Learned estimates of DFT results for real and hypothetical materials (not calculations)

We ran ML-r2SCAN with HSE06 band edges on the interface between Pt3Pb and GaSb(110) (remark: this method failed a lab check) and found that its n-type SBH is 0.45 eV.

When the interface between HfOs and AlSb(001) is calculated with ML-r2SCAN with HSE06 band edges (remark: this method failed a lab check), the n-type SBH is 1.02 eV.

When the interface between Be2Fe and ZnO(10-10) is calculated with ML-r2SCAN with HSE06 band edges (remark: this method failed a lab check), the n-type SBH is -0.32 eV.

We ran ML-r2SCAN with HSE06 band edges on the interface between Y2Au and N-terminated diamond(001) (remark: this method failed a lab check) and found that its n-type SBH is 3.60 eV.